Rough figures, taken from calculations and perturbed at random

monoclinic Ga2O3, Fe-C pair (Fe_Ga–C_O)
functional: approximate HSE06
pair binding energy for (C_O-Fe_Ga)′ formed from C_O′ + Fe_Ga^× (energy cost of separating the pair): -0.12 eV

baddeleyite-type HfO2, Nb-F pair (Nb_Hf–F_O)
functional: approximate HSE06
remark: some electrons of F_O–Nb_Hf(-3) may be the host's own
(3-/0) level relative to the valence band maximum: 5.31 eV